# Surrogate-model predictions for materials that may not exist (not simulated directly)

With ML-r2SCAN, we obtain for In₂Ga₂RuCO₁₀ (P2₁) an effective mass (holes) of 8 m₀.
Calculations on C₃H₆Cl₄CuN₂O (P2₁/c) with ML-r²SCAN+rVV10 yield an effective mass (holes) of 7 m₀.
With ML-r²SCAN+rVV10, we obtain for C₃₆H₃₆N₂Si₂ (Ima2) an effective mass (holes) of 7 m₀.
With ML-r2SCAN, we obtain for Ag2CrS2F (P-3m1) an effective mass (holes) of 1.1 m₀.
With ML-r²SCAN+rVV10, we obtain for NaGdTe₂ (R-3m) an effective mass (holes) of 0.6 m₀.
With ML-r2SCAN, we obtain for CaTiF₆ (Fm-3m) an effective mass (holes) of 6 m₀.
Calculations on Sr₃ScRhO₆ (R-3c) with ML-r2SCAN yield an effective mass (holes) of 4 m₀.
Calculations on La2H2OS (P-3m1) with ML-r2SCAN yield an effective mass (holes) of 1.0 m₀.